Machine-learning estimates, not calculations

Cmmm Ta5B6(010) on I4/mcm Mo5Si3(101) by estimated r²SCAN+rVV10 => work of separation 5.47 J/m²
YPt$_3$(100) (Pm$\bar{3}$m) on top of CuAu(110) (P4/mmm) by estimated r²SCAN+rVV10 => work of separation 3.35 J/m²
NbN(10$\bar{1}$0) (P$\bar{6}$m2) on top of InTe(111) (Fm$\bar{3}$m) by estimated r²SCAN+rVV10 => work of separation 0.83 J/m²
Fdd2 Y3Ge5(010) on R-3m CaCN2(01-12) by estimated r²SCAN+rVV10 (remark: this method failed a lab check: work of separation) => work of separation 0.77 J/m²
La$_4$Ti$_3$O$_{12}$(01$\bar{1}$2) (R$\bar{3}$) on top of Rb$_2$S(111) (Fm$\bar{3}$m) by estimated r²SCAN+rVV10 => work of separation 0.98 J/m²
NiTe$_2$(0001) (P$\bar{3}$m1) on top of Ta$_5$B$_6$(010) (Cmmm) by estimated r²SCAN+rVV10 => work of separation 1.57 J/m²
InP(111)B (F$\bar{4}$3m) on top of BaCu$_2$Se$_2$(101) (Pnma) by estimated r²SCAN+rVV10 => work of separation 1.05 J/m²
LiTl(100) (Pm$\bar{3}$m) on top of ZnF$_2$(101) (P4$_2$/mnm) by estimated r²SCAN+rVV10 (remark: this method failed a lab check: work of separation) => work of separation 1.84 J/m²
Bi(0001)/antifluorite-type Na$_2$O(111) interface by estimated r²SCAN+rVV10 (remark: this method failed a lab check: a work of adhesion's change between two substrates) => work of separation 0.32 J/m²
Ti$_2$C(100) (Fd$\bar{3}$m) on top of HfN(100) (Fm$\bar{3}$m) by estimated r²SCAN+rVV10 => work of separation 4.52 J/m²
Cu$_3$VSe$_4$(110) (P$\bar{4}$3m) on top of LaTaO$_4$(100) (P2$_1$/c) by estimated r²SCAN+rVV10 => work of separation 0.79 J/m²
NiSi$_2$(110) (Fm$\bar{3}$m) on top of Nb$_5$Te$_4$(100) (I4/m) by estimated r²SCAN+rVV10 => work of separation 0.55 J/m²
CaAg(010) (Cmcm) on top of RbTmO$_2$(10$\bar{1}$4) (R$\bar{3}$m) by estimated r²SCAN+rVV10 (remark: this method failed a lab check: work of separation) => work of separation 0.93 J/m²
P63/mmc Ti(10-10) on P-1 In4Sn3O12(001) by estimated r²SCAN+rVV10 (remark: this method failed a lab check: work of separation) => work of separation 4.81 J/m²
Ti$_8$C$_5$(0001) (R$\bar{3}$m) on top of Ti$_3$AlN(111) (Pm$\bar{3}$m) by estimated r²SCAN+rVV10 => work of separation 5.9 J/m²
Zr$_2$InN(0001) (P6$_3$/mmc) on top of NbRu(111) (P4/mmm) by estimated r²SCAN+rVV10 => work of separation 4.5 J/m²
I4/mcm Hf2Ge(211) on Pm-3m HoMg(100) by estimated r²SCAN+rVV10 => work of separation 2.57 J/m²
KN$_3$(112) (I4/mcm) on top of B$_6$O(10$\bar{1}$1) (R$\bar{3}$m) by estimated r²SCAN+rVV10 => work of separation 1.61 J/m²
Zr$_2$InN(10$\bar{1}$0) (P6$_3$/mmc) on top of TiO$_2$(110) (P4$_2$/mnm) by estimated r²SCAN+rVV10 (remark: this method failed a lab check: work of separation) => work of separation 1.69 J/m²
Co$_2$FeAl(111) (Fm$\bar{3}$m) on top of AlGaN$_2$(010) (Pmc2$_1$) [wurtzite (10-10)] by estimated r²SCAN+rVV10 (remark: this method failed a lab check: work of separation) => work of separation 2.3 J/m²
P-3m1 SrZn2As2(10-11) on Cmcm InPO4(010) by estimated r²SCAN+rVV10 => work of separation 0.73 J/m²
Ru(0001) (P6$_3$/mmc) on top of Al$_2$Ge$_2$O$_7$(100) (C2/c) by estimated r²SCAN+rVV10 (remark: this method failed a lab check: work of separation) => work of separation 1.26 J/m²
P63/mcm Hf5Ge3(10-10) on R-3m Cs2O(10-14) by estimated r²SCAN+rVV10 (remark: this method failed a lab check: work of separation) => work of separation 1.91 J/m²
La$_2$O$_2$S(0001) (P$\bar{3}$m1) on top of WSe$_2$(0001) (P6$_3$/mmc) by estimated r²SCAN+rVV10 => work of separation 0.33 J/m²